Surrogate-model predictions

| crystal | space group | system | functional | result |
|---|---|---|---|---|
| β-Ga2O3 | - | complex of a single Sn atom replacing Ga and interstitial Li at nearest-neighbour separation | surrogate HSE06 | complex binding energy for total charge 0 -0.27 eV |
| zinc-blende GaAs | F-43m | first-neighbour pair formed by one In atom in place of a host Ga atom and an interstitial Be atom | surrogate HSE06 | complex binding energy for total charge +2 0.06 eV |
| 3C-SiC | F-43m | Fe replacing a C atom beside C substituting for Si | surrogate HSE06 | binding energy (positive if they attract) (C_Si(0) + Fe_C(+1) → C_Si–Fe_C(+1)) 2.11 eV |
| diamond cubic Si | Fd-3m | Pd at a site normally held by Si adjacent to P occupying one Si site | ML-estimated HSE06 | pair binding energy (P_Si(+1) + Pd_Si(0) → P_Si–Pd_Si(+1)) 0.54 eV |
| wurtzite GaN | - | Be_i-Ga_i complex | surrogate HSE06 | charge-neutral pair binding energy 0.7 eV |
| wurtzite ZnO | - | extra N atom between lattice sites adjacent to one Ge atom in place of a host Zn atom | ML-HSE06 | binding energy of the pair in charge state +1 1.64 eV |
| monoclinic HfO2 | - | one Na atom in an interstitial position adjacent to substitutional Al on the Hf site | ML-predicted HSE06 | neutral-state association energy 5.73 eV |
| α-Al2O3 | R-3c | Mg_Al-S_O pair | ML-HSE06 | stabilization energy of the pair in Mg_Al(-1) + S_O(+1) → Mg_Al–S_O(0) 0.78 eV |